Surrogate-model predictions for materials that may not exist (not first-principles results):

Compound  Symmetry  Method  Remark  Result
CuMoO4 (copper molybdenum oxide)  C2/m, no. 12  an ML model of an optimally tuned hybrid with spin-orbit coupling  -  estimated VBM–CBM gap 3.79 eV
CuZn (110) bonded to strontium hafnate (001)  -  ML-r2SCAN+rVV10  this method failed a lab check  work of separation (WoS) 1.12 J m⁻²
Si0.09375Ge0.90625/Si0.5Ge0.5 on Ge(110)  -  ML-HSE06 + spin-orbit coupling  this method failed a lab check  valence band lineup (Si0.09375Ge0.90625 measured from Si0.5Ge0.5) 0.25 eV
C4H8Cl2N8Zn  P-1, no. 2  ML-r2SCAN+rVV10  -  hole effective mass 9.6 m_0
Ta3VGa2Te5S6  C2, no. 5  ML-DFT-HSE06  -  estimated VBM–CBM gap 0.29 eV
beryllium (0001)/CuAl (001) stack  -  ML-r2SCAN+rVV10  this method failed a lab check  work of interfacial separation 2.66 J m⁻²
ScLa/alumina gate stack, interfacial oxygen 4.5 nm⁻²  -  ML-DFT-r2SCAN  a learned potential made the glass  rigid work of separation 3.28 J m⁻²
Ti10O13N3  Cmcm, no. 63  ML-DFT-PBEsol  -  formation enthalpy -2.79 eV atom⁻¹
Bi2Te2S(0001)  R-3m, no. 166  ML-r2SCAN+rVV10  -  ionization energy 5.52 eV
amorphous hafnium silicon oxynitride (Hf0.87Si0.13O1.172N0.552)  -  ML-r2SCAN with HSE06's shift  a learned potential made the glass; this method failed a lab check  estimated Tauc gap energy ET 3.76 eV
molybdenum diselenide (0001)/InGaSb2 (001) [zincblende (100)] junction  -  ML-r2SCAN+rVV10 with HSE06 band edges  -  valence band lineup (MoSe2 measured from InGaSb2) -1.06 eV
NiSe  F-43m  ML-r2SCAN+rVV10, quasi-harmonic to first order  -  r²SCAN orientation-averaged coefficient of linear thermal expansion at 300 K 6.2 10⁻⁶/K